Estimates for ideal, clean interfaces

Nb4N5 (001) [I4/m]/manganese(II) fluoride (110) [P42/mnm] was studied in ML-predicted r2SCAN+rVV10 (remark: this method failed a lab check: work of separation), where its work of separation equals 1.4 J/m².
Within ML-predicted r2SCAN+rVV10, PtIn2 (110) [Fm-3m]/Nb2B3 (010) [Cmcm] is found to have a work of separation of 2.88 J/m².